{"formula": "Sr23HgSi8O40", "sg": "Pmm2", "xc": "ML-DFT (r2SCAN)", "average electron effective mass [m_e]": 0.78}
{"formula": "Sr12La4AlGa7O30", "sg": "P-31c", "xc": "ML-DFT (r2SCAN)", "average electron effective mass [m_e]": 0.46}
{"formula": "Ba2SbO4", "sg": "P21/c", "xc": "ML-r²SCAN+U", "average electron effective mass [m_e]": 1.34}
{"formula": "Mn3BiSbO6", "sg": "Pnnm", "xc": "ML-DFT (r2SCAN)", "average electron effective mass [m_e]": 0.74}
{"formula": "IrInSe", "sg": "Pca21", "xc": "ML-DFT (r2SCAN)", "average electron effective mass [m_e]": 0.50}
{"formula": "Sr2Li3Ta3O11", "sg": "Pmn21", "xc": "ML-DFT (r2SCAN)", "average electron effective mass [m_e]": 0.72}
{"formula": "Cs4CaHBr5", "sg": "I4/mmm", "xc": "ML-r²SCAN+rVV10", "average electron effective mass [m_e]": 0.73}
{"formula": "Hg2PaF7", "sg": "C2/c", "xc": "ML-DFT (r2SCAN)", "average electron effective mass [m_e]": 2.9}